Surrogate-model predictions

{"compound": "monoclinic HfO2", "space_group": "P21/c", "system": "nearest-neighbour pair of Li on the Hf sublattice and N on the O sublattice", "method": "surrogate HSE06", "association energy for Li_Hf(-1) + N_O(-1) → Li_Hf–N_O(-2) [eV]": 1.42}
{"compound": "silicon", "system": "complex of substitutional F on the Si sublattice and interstitial Cu", "method": "ML-predicted HSE06", "stabilization energy of the pair in F_Si(0) + Cu_i(+1) → F_Si–Cu_i(+1) [eV]": 1.14}
{"compound": "β-Ga2O3", "system": "F on O's site next to La on Ga's site", "method": "surrogate HSE06", "binding energy for F_O(+1) + La_Ga(0) → F_O–La_Ga(+1) [eV]": 0.25}
{"compound": "bixbyite In2O3", "system": "B_In-Fe_i complex", "method": "surrogate HSE06", "pair binding energy for a Fermi level at the conduction band's bottom [eV]": 0.93}
{"compound": "wurtzite AlN", "system": "lutetium replacing an aluminum atom next to titanium in place of one aluminum atom", "method": "surrogate HSE06", "binding energy (positive if they attract) (Fermi level at the valence band's top) [eV]": 0.05}
{"compound": "cubic BN", "system": "one C atom in place of a host B atom immediately neighbouring the P-on-N substitution", "method": "ML-predicted HSE06", "binding energy associated with C_B(+1) + P_N(0) → C_B–P_N(+1) [eV]": 0.72}
{"compound": "wurtzite GaN", "space_group": "P63mc", "system": "vacancy of N next to interstitial Cr", "method": "surrogate HSE06", "reaction energy gain for v_N(+1) + Cr_i(+2) → v_N–Cr_i(+3) [eV]": -0.05}
{"compound": "4H-SiC", "system": "single Sb atom replacing C adjacent to F substituting for C", "method": "ML-HSE06", "pair binding energy (F_C(+1) + Sb_C(+1) → F_C–Sb_C(+2)) [eV]": 0.97}
{"compound": "monoclinic ZrO2", "space_group": "P21/c", "system": "gallium in place of one zirconium atom beside cadmium in place of one zirconium atom", "method": "surrogate HSE06", "fixed-charge binding energy (q = +1) [eV]": 1.14}
{"compound": "α-Al2O3", "system": "complex of the Li-on-Al substitution and S substituting for O at nearest-neighbour separation", "method": "estimated HSE06", "binding energy (positive if they attract) (Li_Al(-2) + S_O(+1) → Li_Al–S_O(-1)) [eV]": 1.73}
{"compound": "bulk 2H-MoS2", "system": "Fe on the Mo sublattice and Sn on the Mo sublattice side by side", "method": "ML-HSE06", "binding energy of the complex formed via Fe_Mo(0) + Sn_Mo(0) → Fe_Mo–Sn_Mo(0) [eV]": -0.07}
{"compound": "germanium", "system": "Cr atom at an interstitial site paired with a K atom at an interstitial site", "method": "ML-predicted HSE06", "binding energy (positive if they attract) (between neutral defects) [eV]": 0.37}
{"compound": "α-quartz SiO2", "system": "S_O substitutional defect adjacent to substitutional Na on the Si site", "method": "ML-predicted HSE06", "binding energy (positive if they attract) (between neutral defects) [eV]": 4.66}
{"compound": "zinc-blende GaAs", "system": "N_As-Ti_Ga complex", "method": "surrogate HSE06", "binding energy (positive if they attract) (N_As(0) + Ti_Ga(0) → N_As–Ti_Ga(0)) [eV]": 0.32}
{"compound": "Hf0.5Zr0.5O2 in hafnia's polar orthorhombic form, with Hf and Zr in alternate (001) planes", "system": "nearest-neighbour configuration of the Sr_Zr substitutional defect and Ti occupying one Hf site", "method": "ML-estimated HSE06", "binding energy (positive if they attract) (between neutral defects) [eV]": 0.66}
{"compound": "zinc-blende SiGe", "system": "Si_Ge-H_i pair, an ordered alloy", "method": "ML-predicted HSE06", "charge-neutral pair binding energy [eV]": 0.59}
{"compound": "rutile TiO2", "space_group": "P42/mnm", "system": "Fe_i-Mn_i complex", "method": "ML-predicted HSE06", "binding energy (positive if they attract) (Fe_i(+1) + Mn_i(+1) → Fe_i–Mn_i(+2)) [eV]": 0.34}